Rough figures, taken from calculations and perturbed at random

hcp Ru, Sn_Ru bound to a nearest-neighbour Ru vacancy by approximate r2SCAN => hopping barrier for long-range diffusion (at least along [1 0 0]) 2.35 eV
α-Al2O3, Hf on Al's site next to N on O's site by approximate HSE06 => association energy for Hf_Al(0) + N_O(-1) → Hf_Al–N_O(-1) 0.38 eV
wurtzite BeO, +5 state of P interstitial by approximate r2SCAN (remark: In r2SCAN another form that isn't compact lies up to 0.1 eV below the one that the barrier counts from) => migration barrier (within the (0 0 1) plane) 3.65 eV
2H-MoS2, nearest-neighbor pair of P substituting for S and Nb on the Mo site by approximate HSE06 => binding energy for E_F pinned at mid-gap -0.71 eV
4H-SiC, complex of the N_C substitutional defect and the Si monovacancy at nearest-neighbour separation by approximate HSE06 (remark: N_C–v_Si can rearrange into a lower defect) => transition level above valence band (0/-1) 1.15 eV
cubic diamond (C), nearest-neighbour configuration of Ge occupying one C site and H at an interstitial site by approximate HSE06 (remark: Ge_C–H_i(0) is lower with its parts further apart) => CBM-referenced depth of ε(+1/0) 3.16 eV
CuAu-I ordered InGaAs2, single S atom replacing As with Si on the In sublattice as its nearest neighbour, an ordered alloy by approximate HSE06 => binding energy (Fermi level at the conduction band's bottom) -0.35 eV
InP, interstitially diffusing B with charge +1, zinc-blende by approximate r2SCAN => hopping barrier for long-range diffusion (in all three dimensions) 0.34 eV
α-quartz SiO2 [P3221], Mg at a Si site paired with Mg substituting for Si by approximate HSE06 (remark: Mg_Si–Mg_Si can rearrange into a lower defect) => -1/-2 ionization level above the VBM 4.55 eV
LaAlO3, Au on interstitial sites carrying total charge +3, rhombohedral by approximate HSE06 => migration barrier (in all three dimensions) 3.13 eV
monoclinic HfO2, C on O's site next to In on Hf's site by approximate HSE06 (remark: the host may rearrange around C_O–In_Hf(+2)) => binding energy for C_O(+3) + In_Hf(-1) → C_O–In_Hf(+2) 0.72 eV
zinc-blende SiGe, nearest-neighbour pair of the V_Si defect and Sb occupying one Si site, an ordered alloy by approximate HSE06 (remark: Sb_Si–v_Si(-1) can rearrange into a lower defect; Sb_Si–v_Si can rearrange into a lower defect) => complex binding energy, Sb_Si(+1) + v_Si(-2) → Sb_Si–v_Si(-1) 0.81 eV
zinc-blende CdTe, Ga_Cd-V_Cd pair by approximate HSE06 => binding energy (positive if they attract) (Ga_Cd(+1) + v_Cd(-2) → Ga_Cd–v_Cd(-1)) 0.83 eV
GeO2 [P3121], C migration by the vacancy mechanism, α-quartz, on O's site, paired with a vacancy of O, charge 0, unpaired electrons: 2 by approximate r2SCAN => migration enthalpy (in all three dimensions) 3.06 eV
diamond cubic Si [Fd-3m], nearest-neighbor pair of a V_Si vacancy and a B atom occupying a Si site by approximate HSE06 => fixed-charge binding energy for B_Si(-1) + v_Si(+1) → B_Si–v_Si(0) 0.61 eV
hexagonal BN, Be on the B site paired with Mg on the B site by approximate HSE06 (remark: Be_B–Mg_B(-1) has rearranged away from the named sites; Be_B–Mg_B(-2) has rearranged away from the named sites) => ε(-1/-2) − E_V 2.75 eV
wurtzite GaN, empty Ga lattice site paired with Mn at a site normally held by Ga at nearest-neighbour distance by approximate HSE06 => pair binding energy for a Fermi level at the valence band's top 0.17 eV
Ta, mobile interstitial N, bcc by approximate r2SCAN => activation energy for migration (in all three dimensions) 1.63 eV
hexagonal La2O3 [P-3m1], missing La atom beside F replacing an O atom by approximate HSE06 (remark: the host may rearrange around F_O–v_La(0); F_O–v_La can rearrange into a lower defect; the host may rearrange around v_La(-1)) => reaction energy gain for F_O(+1) + v_La(-1) → F_O–v_La(0) 0.58 eV
zinc-blende GaSb, Ga_Sb-Si_Sb pair by approximate HSE06 => -1/-2 transition level relative to the CBM (downward) -0.24 eV
rutile SnO2 [P42/mnm], nearest-neighbor pair of substitutional gallium on the tin sublattice and gallium substituting for tin by approximate HSE06 => binding energy (positive if they attract) (Fermi level at mid-gap) -0.46 eV
C-type Y2O3, N at an O site by approximate HSE06 => transition level above valence band (+4/+2) 0.96 eV
GaP [F-43m], Ge on the Ga site paired with a Ga vacancy, q = -2, zinc-blende by approximate r2SCAN => kinetic barrier to long-range diffusion (in all three dimensions) 2.8 eV
hafnon, HfSiO4, diffusing Ta interstitials [+2], unpaired electrons: 1 by approximate r2SCAN => migration barrier (along [0 0 1]) 0.05 eV
zinc-blende ZnTe, N on the Te site beside N substituting for Te by approximate HSE06 => binding energy evaluated at the conduction band's bottom -1.08 eV
β-Ga2O3, nearest-neighbour configuration of substitutional Al on the Ga site and Be at a site normally held by Ga by approximate HSE06 => charge-conserving binding energy for Al_Ga(0) + Be_Ga(0) → Al_Ga–Be_Ga(0) -0.07 eV
Ti, Re_Ti-V_Ti pair, hcp by approximate r2SCAN => rate-limiting migration barrier (within the (0 0 1) plane) 0.6 eV
2H-WSe2, complex of P in place of one Se atom and a P atom occupying a Se site by approximate HSE06 (remark: P_Se–P_Se(-2) has its parts in two layers) => binding energy for P_Se(-1) + P_Se(-1) → P_Se–P_Se(-2) 0.08 eV
wurtzite ZnO [P63mc], nearest-neighbor pair of a vacant Zn site and F substituting for O by approximate HSE06 => binding energy (positive if they attract) (Fermi level at the conduction band's bottom) 1.68 eV
zinc-blende ZnSe, missing Zn atom beside a V_Se vacancy by approximate HSE06 (remark: the host may rearrange around v_Se–v_Zn(+2); the host may rearrange around v_Zn(+1)) => binding energy when E_F lies at the valence band's top 1.54 eV
crystalline InGaZnO4, with Ga and Zn ordered in rows, lithium replacing a zinc atom next to zinc in place of one gallium atom by approximate HSE06 => binding energy (positive if they attract) (Fermi level at mid-gap) -0.86 eV
C-type Sc2O3, Mg-on-Sc substitution adjacent to a vacant Sc site by approximate HSE06 (remark: Mg_Sc–v_Sc(-4) may not be converged) => CBM-referenced depth of ε(-1/-4) 3.88 eV